Approximate values from a learned model for real and hypothetical materials (not simulated directly):

[ML-r2SCAN and HSE06] BiPuO₄ (space group C2/m): clamped-ion dielectric permittivity ε(∞) = 6.08
[ML-r2SCAN+U and HSE06] CeSi₂Te₂O₉ (space group P2/m): clamped-ion dielectric permittivity ε(∞) = 3.60
[ML-r2SCAN+U and HSE06] SmCrO₄ (space group I4₁22): clamped-ion dielectric permittivity ε(∞) = 4.04
[ML-r²SCAN] Zn₂Ge₃O₈ (space group Cmc2₁): clamped-ion dielectric permittivity ε(∞) = 3.87
[ML-r²SCAN] K2Sc2PuS6 (space group C2/m): r2SCAN electronic dielectric constant = 5.31
[ML-HSE06] SrOsTi(PO4)3 (space group Cc): clamped-ion dielectric permittivity ε(∞) = 3.37
[ML-r2SCAN+U and HSE06] FeSc₃O₆ (space group P6̄m2): clamped-ion dielectric permittivity ε(∞) = 4.46
[ML-r²SCAN] Rb₂Mg₃Se₄ (space group Pm): clamped-ion dielectric permittivity ε(∞) = 3.88